Machine-learning estimates, not calculations

Al2O3 (R-3c), W atom at an interstitial site [+4], corundum by surrogate HSE06 → migration barrier 4.13 eV
3C-SiC, first-neighbour pair formed by the Cl-on-C substitution and interstitial Ni by ML-estimated HSE06 (remark: shallow levels aren't counted) → transition level above valence band (+3/+2) 1.2 eV
TiO2, Ti-site Y with an adjacent Ti vacancy in the -5 charge state, anatase by ML-HSE06 → migration barrier 2.35 eV
diamond cubic Si, nearest-neighbor pair of a sodium interstitial and an arsenic atom occupying a silicon site by ML-estimated HSE06 → E_B (neutral) 0.09 eV
wurtzite GaN, interstitial Ga beside Be substituting for Ga by ML-HSE06 → fixed-charge binding energy for Be_Ga(-1) + Ga_i(+3) → Be_Ga–Ga_i(+2) 4.18 eV
monoclinic HfO2, Zr_Hf-H_i complex by estimated HSE06 (remark: shallow levels aren't counted) → transition level above valence band (+1/-1) 4 eV
ZnSe, Fe in interstitial configuration, q = 0, zinc-blende by surrogate r2SCAN → migration barrier 0.54 eV
β-Ga2O3, nearest-neighbor pair of an extra, interstitial potassium atom and a F_i interstitial by surrogate HSE06 → binding energy for all-neutral constituents 3.66 eV
h-BN, single Mg atom replacing B as a nearest neighbour of the As-on-B substitution by estimated HSE06 (remark: shallow levels aren't counted) → +2/+1 level relative to the VBM 0.46 eV
tetragonal ZrO2, W on interstitial sites in the +4 charge state by ML-estimated r2SCAN → kinetic barrier to long-range diffusion 2.43 eV
germanium, nearest-neighbor pair of a H interstitial and interstitial Be by ML-estimated HSE06 → pair binding energy at total charge +1 1.74 eV
α-quartz SiO2 (P3221), Te on the O sublattice immediately neighbouring substitutional Y on the Si site by ML-estimated HSE06 (remark: shallow levels aren't counted) → transition level below conduction band (0/-1) 3.86 eV